Machine-learning estimates, not calculations

{"formula": "NiAl (111) on PdAs2 (110)", "xc": "ML-predicted r²SCAN+rVV10", "work of separation [J m⁻²]": 2.5}
{"formula": "film of La (001) on V-terminated V3Si (001)", "xc": "ML-predicted r²SCAN+rVV10", "remark": "this method has passed no lab check, and failed one on pairs that react", "work of separation [J m⁻²]": 2.72}